Machine-learning estimates for possibly hypothetical materials (not calculations).

* Ni5GeTe2 in I4/mmm: ML-r2SCAN+rVV10 single-crystal elastic constant C12 40 GPa